## Mo2S5 in P1
ML-DFT-r2SCAN results
remark: without LO-TO splitting
highest phonon wavenumber at q = 0 (without LO–TO splitting): 504 1/cm

## Ba3CdO9TiW in P63mc
ML-DFT-HSE06 results
remark: without LO-TO splitting
highest phonon wavenumber at q = 0 (without LO–TO splitting): 868 1/cm